Surrogate-model predictions

## polar orthorhombic HfO2, nearest-neighbour configuration of one Co atom in an interstitial position and P occupying one Hf site
estimated HSE06 results
binding energy (positive if they attract) (P_Hf(+1) + Co_i(+2) → P_Hf–Co_i(+3)): 0.53 eV

## baddeleyite (ZrO2), nearest-neighbor pair of a Mg_Zr substitution and a B_Zr substitution
surrogate HSE06 results
binding energy evaluated at the host's own trapped hole's level: 0.61 eV

## β-Ga2O3 (C2/m), F_O substitutional defect with an interstitial Ga atom as its nearest neighbour
surrogate HSE06 results
pair binding energy at total charge +2: -0.11 eV